Estimates for ideal, clean interfaces

With ML-predicted r2SCAN+rVV10, we obtain for tetragonal PbTiO<sub>3</sub>(100) on a cubic CeO<sub>2</sub>(110) substrate a work of separation of 1.8 J/m². Calculations on body-centered cubic Mo(110) on a hexagonal WN(10-12) substrate with ML-predicted r2SCAN+rVV10 yield a work of separation of 5.2 J/m². With ML-predicted r2SCAN+rVV10, we obtain for tetragonal Mo<sub>2</sub>B(001) on a stannite-type Ag<sub>2</sub>ZnSnS<sub>4</sub>(001) substrate (remark: this method failed a lab check: work of separation) a work of separation of 2.7 J/m². Calculations on Cmcm BaPd(010) on F-43m GaSb(110) with ML-predicted r2SCAN+rVV10 (remark: this method failed a lab check: work of separation) yield a work of separation of 1 J/m². Calculations on orthorhombic Na<sub>2</sub>PtO<sub>2</sub>(001) on a trigonal Li<sub>2</sub>ZrF<sub>6</sub>(10-10) substrate with ML-predicted r2SCAN+rVV10 yield a work of separation of 0.7 J/m². With ML-predicted r2SCAN+rVV10, we obtain for Pnma Cr3C2(001) on F-43m CuI(100) (remark: this method failed a lab check: work of separation) a work of separation of 1.1 J/m². Calculations on cubic ZnSe<sub>2</sub>(100) on a cubic MgSe<sub>2</sub>(110) substrate with ML-predicted r2SCAN+rVV10 yield a work of separation of 0.4 J/m². With ML-predicted r2SCAN+rVV10, we obtain for C15 PrPt<sub>2</sub>(100) on a cubic NbO(100) substrate a work of separation of 3.4 J/m². Calculations on hexagonal SrAs(10-10) on a cubic CaSe(100) substrate with ML-predicted r2SCAN+rVV10 yield a work of separation of 0.7 J/m². With ML-predicted r2SCAN+rVV10, we obtain for a film of W(110) on anti-anatase-type Mo<sub>2</sub>N(001) (remark: this method has passed no lab check, and failed one on pairs that react) a work of separation of 4.5 J/m². Calculations on orthorhombic CoGe<sub>2</sub>(201) on an α-Al(110) substrate with ML-predicted r2SCAN+rVV10 yield a work of separation of 2.4 J/m². Calculations on tetragonal CoPt(001) on a cubic PdCu<sub>3</sub>(111) substrate with ML-predicted r2SCAN+rVV10 yield a work of separation of 3.6 J/m². With ML-predicted r2SCAN+rVV10, we obtain for TiSi<sub>2</sub>(010) [Cmcm] on a hexagonal YGa<sub>2</sub>(0001) substrate a work of separation of 3.1 J/m². With ML-predicted r2SCAN+rVV10, we obtain for cubic Laves phase PrMg<sub>2</sub>(110) on a cubic YPo(100) substrate a work of separation of 1.3 J/m². With ML-predicted r2SCAN+rVV10, we obtain for hexagonal MoP(10-11) on a tetragonal Mo<sub>3</sub>B<sub>2</sub>(201) substrate a work of separation of 3.9 J/m². With ML-predicted r2SCAN+rVV10, we obtain for cubic HfO<sub>2</sub>(111) on a tetragonal MgF<sub>2</sub>(101) substrate a work of separation of 1 J/m². With ML-predicted r2SCAN+rVV10, we obtain for Fm-3m Ir(110) on Fd-3m YPt2(110) a work of separation of 5 J/m². Calculations on face-centered cubic Ni(100) on a pyrochlore Bi<sub>2</sub>Ir<sub>2</sub>O<sub>7</sub>(100) substrate with ML-predicted r2SCAN+rVV10 yield a work of separation of 2 J/m². Calculations on hexagonal Mo<sub>2</sub>GaC(0001) on a tetragonal NbRu(110) substrate with ML-predicted r2SCAN+rVV10 yield a work of separation of 5.6 J/m². Calculations on tetragonal YSi<sub>2</sub>(103) on a TiAl3-type NbGa<sub>3</sub>(101) substrate with ML-predicted r2SCAN+rVV10 yield a work of separation of 2.4 J/m². Calculations on cubic LaMg(110) on a tetragonal GeO<sub>2</sub>(110) substrate with ML-predicted r2SCAN+rVV10 (remark: this method failed a lab check: work of separation) yield a work of separation of 2.4 J/m². With ML-predicted r2SCAN+rVV10, we obtain for grossite CaAl<sub>4</sub>O<sub>7</sub>(110) on an α-BaCu<sub>2</sub>Se<sub>2</sub>(001) substrate a work of separation of 1.4 J/m². Calculations on cubic CaF<sub>2</sub>(110) on a rhombohedral Sb<sub>2</sub>Te<sub>3</sub>(0001) substrate with ML-predicted r2SCAN+rVV10 yield a work of separation of 0.3 J/m². With ML-predicted r2SCAN+rVV10, we obtain for orthorhombic FeSe<sub>2</sub>(010) on an orthorhombic Rh<sub>2</sub>S<sub>3</sub>(001) substrate a work of separation of 1.4 J/m². Calculations on hexagonal Nb<sub>3</sub>S<sub>4</sub>(11-20) on a hexagonal Nb<sub>3</sub>Se<sub>4</sub>(11-20) substrate with ML-predicted r2SCAN+rVV10 yield a work of separation of 2.2 J/m². Calculations on orthorhombic YSi(010) on an orthorhombic Mo<sub>2</sub>C(111) substrate with ML-predicted r2SCAN+rVV10 yield a work of separation of 2.9 J/m². Calculations on CsCl-type HoRh(110) on a tetragonal ZrH<sub>2</sub>(101) substrate with ML-predicted r2SCAN+rVV10 yield a work of separation of 2.2 J/m². Calculations on trigonal Co<sub>2</sub>AlSi<sub>2</sub>(11-20) on a tetragonal PdS(110) substrate with ML-predicted r2SCAN+rVV10 (remark: this method failed a lab check: work of separation) yield a work of separation of 1.6 J/m². Calculations on hexagonal TaSi<sub>2</sub>(0001) on a tetragonal Hf<sub>2</sub>Ge(112) substrate with ML-predicted r2SCAN+rVV10 yield a work of separation of 3.6 J/m². With ML-predicted r2SCAN+rVV10, we obtain for cubic RuAl(110) on a face-centered cubic Ag(111) substrate a work of separation of 2.7 J/m². With ML-predicted r2SCAN+rVV10, we obtain for a film of Tl(0001) on rock salt-type NbC(001) (remark: this method has passed no lab check, and failed one on pairs that react) a work of separation of 1 J/m². With ML-predicted r2SCAN+rVV10, we obtain for cubic Co<sub>2</sub>MnSi(111) on a cubic NiAl(110) substrate a work of separation of 3.4 J/m².